Values estimated by a neural network (not first-principles results):

| Formula | Functional | Interface energy [J/m²] |
|---|---|---|
| BeTe (001) covered by Ni2In3 | ML-DFT (r2SCAN) | 0.78 |
| AlGaSb2 (001) covered by VCoSi | ML-DFT (r2SCAN) | 1.65 |
| Si (110) covered by NbRh | ML-DFT (r2SCAN) | -0.48 |
| Ti3SiC2 on Si(111), with segregated Se | ML-DFT (r2SCAN) | 0.19 |
| ScIn3 on Si(001), with segregated Te | ML-DFT (r2SCAN) | 0.64 |
| ZnO (10-10) covered by Yb3Si5 | ML-DFT (r2SCAN) | -2.18 |
| In on diamond(111) | ML-DFT (r2SCAN) | 3.54 |
| InGaP2 (110) covered by HfC | ML-DFT (r2SCAN) | 0.61 |
| AlN (0001) covered by PtBi2 | ML-DFT (r2SCAN) | 2.20 |
| SiGe (100) covered by PdGa | ML-DFT (r2SCAN) | 0.87 |
| Ge (110) covered by TiB | ML-DFT (r2SCAN) | 1.17 |
| AlN (0001) covered by Ta2B | ML-DFT (r2SCAN) | 3.03 |
| Ga2AsP (001) covered by Ta2Si | ML-DFT (r2SCAN) | 1.22 |
| RuGa on ZnO(000-1) | ML-DFT (r2SCAN) | 1.30 |
| ZnO (0001) covered by Sc2Sb | ML-DFT (r2SCAN) | -5.19 |
| NbB on AlP(001) | ML-DFT (r2SCAN) | 1.67 |
| β-Ga2O3 (-201) covered by NiAl | ML-DFT (r2SCAN) | -1.74 |
| Zr2Si on α-Ga2O3(0001) | ML-DFT (r2SCAN) | -4.02 |
| BeTe (110) covered by BaSi | ML-DFT (r2SCAN) | -1.12 |
| CdSe (10-10) covered by TaSi2 | ML-DFT (r2SCAN) | 1.58 |
| SiGe (100) covered by TaPt3 | ML-DFT (r2SCAN) | 0.37 |
| GaSb (100) covered by MoAl5 | ML-DFT (r2SCAN) | 1.16 |
| Pd2B on CdZnTe2(110) | ML-DFT (r2SCAN) | 0.58 |
| AlN (0001) covered by ScB2 | ML-DFT (r2SCAN) | 1.51 |
| CoSi on c-BN(001) | ML-DFT (r2SCAN) | 4.41 |
| Zn2C on InAlP2(001) | ML-DFT (r2SCAN) | 0.41 |
| ZrCu5 on CdS(0001) | ML-DFT (r2SCAN) | -0.30 |
| Ge (110) covered by NiSi | ML-DFT (r2SCAN) | 1.16 |
| Ta2AlC on Si(001) | ML-DFT (r2SCAN) | 0.84 |
| GaN (000-1) covered by YGe | ML-DFT (r2SCAN) | 0.98 |
| Si (110) covered by TiRh3 | ML-DFT (r2SCAN) | -1.21 |
| CdS (0001) covered by Ti3Ir | ML-DFT (r2SCAN) | -0.95 |